Formula; Symmetry; System; Theory; Formation energy [eV]
RhSbO4; P-1, triclinic; neutral V(Rh) defect, Rh-rich conditions; ML-r²SCAN; 3.92